Surrogate-model predictions

[estimated HSE06] monoclinic HfO2, (Na_i + Y_Hf) complex (remark: shallow levels aren't counted): trap level E_t − E_v (0/1-) = 5.65 eV